Estimated by a model fitted to DFT

According to surrogate r2SCAN+rVV10, a VNi3 (101)/Ag3AsSe3 (11-20) junction (remark: this method failed a lab check: work of separation) has a W_sep of 2.67 J/m².
According to surrogate r2SCAN+rVV10, a Sn (110)/Ni3S2 (21-31) junction has a W_sep of 1.07 J/m².
According to surrogate r2SCAN+rVV10, B-terminated ReB2 (0001) with a Mo (110) overlayer (remark: this method has passed no lab check, and failed one on pairs that react) has a W_sep of 4.78 J/m².
At the surrogate r2SCAN+rVV10 level, a Ni3P (110)/MnGa (001) junction shows a W_sep of 3.39 J/m².
At the surrogate r2SCAN+rVV10 level, a V3Ge (100)/FeF2 (001) junction (remark: this method failed a lab check: work of separation) shows a W_sep of 2.39 J/m².
At the surrogate r2SCAN+rVV10 level, a fcc Co (111)/Ti (10-10) junction shows a W_sep of 4.91 J/m².
At the surrogate r2SCAN+rVV10 level, a NiB (111)/TiAl (110) junction shows a W_sep of 3.6 J/m².
According to surrogate r2SCAN+rVV10, YSi (010) with a Cu (001) overlayer (remark: this method has passed no lab check, and failed one on pairs that react) has a W_sep of 2.25 J/m².
According to surrogate r2SCAN+rVV10, a Ti4O5 (001)/IrO2 (110) junction has a W_sep of 4.46 J/m².
According to surrogate r2SCAN+rVV10, a SmRh (110)/Ni3P (110) junction has a W_sep of 2.79 J/m².
At the surrogate r2SCAN+rVV10 level, a ScAs (100)/Au (100) junction shows a W_sep of 1.7 J/m².
At the surrogate r2SCAN+rVV10 level, a SrN2O6 (110)/SrTiO3 (110) junction shows a W_sep of 0.73 J/m².
At the surrogate r2SCAN+rVV10 level, an YPt2 (110)/YNiSb (110) junction (remark: this method failed a lab check: work of separation) shows a W_sep of 2.61 J/m².
At the surrogate r2SCAN+rVV10 level, I-4 Ni3P(110) on Ccce AuSn4(010) shows a W_sep of 1.65 J/m².
At the surrogate r2SCAN+rVV10 level, a BaSnO3 (110)/K2SiF6 (110) junction shows a W_sep of 0.63 J/m².
According to surrogate r2SCAN+rVV10, a hexagonal NbN (10-10)/InPS4 (100) junction (remark: this method failed a lab check: work of separation) has a W_sep of 0.27 J/m².
At the surrogate r2SCAN+rVV10 level, an Au (100)/ScAuSn (100) junction (remark: this method failed a lab check: work of separation) shows a W_sep of 2.46 J/m².
According to surrogate r2SCAN+rVV10, a Ta2B (211)/hexagonal GaN (10-10) junction (remark: this method failed a lab check: work of separation) has a W_sep of 2.87 J/m².
According to surrogate r2SCAN+rVV10, a Co2Si (100)/ScSi (010) junction has a W_sep of 4.16 J/m².
At the surrogate r2SCAN+rVV10 level, a TiC (100)/Sr3V2O8 (01-12) junction (remark: this method failed a lab check: work of separation) shows a W_sep of 0.74 J/m².
According to surrogate r2SCAN+rVV10, Zr-terminated SrZrO3 (010) with a Re (0001) overlayer (remark: this method failed a lab check: a work of adhesion's change between two substrates) has a W_sep of 1.64 J/m².
At the surrogate r2SCAN+rVV10 level, a MoSi2 (001)/LiZnN (100) junction (remark: this method failed a lab check: work of separation) shows a W_sep of 1.64 J/m².
At the surrogate r2SCAN+rVV10 level, Im-3m W(110) on Fm-3m DyH2(111) shows a W_sep of 2.85 J/m².
At the surrogate r2SCAN+rVV10 level, a FePt (101)/GeSe (100) junction (remark: this method failed a lab check: work of separation) shows a W_sep of 1.39 J/m².
At the surrogate r2SCAN+rVV10 level, a NbRu (101)/SnTe (111) junction (remark: this method failed a lab check: work of separation) shows a W_sep of 2.14 J/m².
At the surrogate r2SCAN+rVV10 level, a PtCoO2 (11-20)/CdTe (100) junction (remark: this method failed a lab check: work of separation) shows a W_sep of 1.16 J/m².
According to surrogate r2SCAN+rVV10, a BaSnO3 (100)/AlAs (100) junction has a W_sep of 2.29 J/m².
According to surrogate r2SCAN+rVV10, AlPO4 (10−12) with an Ir (111) overlayer (remark: this method failed a lab check: a work of adhesion's change between two substrates) has a W_sep of 0.83 J/m².
At the surrogate r2SCAN+rVV10 level, a ZrRu (110)/ThIr5 (0001) junction shows a W_sep of 5.25 J/m².
According to surrogate r2SCAN+rVV10, a KErS2 (10-14)/Ba2ZnN2 (001) junction has a W_sep of 0.99 J/m².
According to surrogate r2SCAN+rVV10, a Nb3Au (100)/ZrTe5 (010) junction has a W_sep of 1.94 J/m².
At the surrogate r2SCAN+rVV10 level, ZrSiO4 (101) with a Fe (110) overlayer (remark: this method failed a lab check: a work of adhesion's change between two substrates) shows a W_sep of 1.68 J/m².